Estimated by a model fitted to DFT

| Formula | Space group | System | Method | Result |
|---|---|---|---|---|
| zinc-blende InP | - | Cd on In's site next to Ge on In's site | ML-predicted HSE06 | association energy for Cd_In(-1) + Ge_In(+1) → Cd_In–Ge_In(0) 0.32 eV |
| cassiterite (SnO2) | - | Si_Sn-Ta_Sn complex | ML-predicted HSE06 | complex binding energy, Si_Sn(+1) + Ta_Sn(+1) → Si_Sn–Ta_Sn(+2) -0.07 eV |
| 2H-MoS2 | - | As on S's site next to Ta on Mo's site | ML-HSE06 | fixed-charge binding energy for As_S(0) + Ta_Mo(-1) + h⁺ → As_S–Ta_Mo(0) 0.29 eV |
| tetragonal SrTiO3 | I4/mcm | Al at a Sr site next to a C atom occupying an O site | ML-predicted HSE06 | pair binding energy for a Fermi level at the conduction band's bottom 0.6 eV |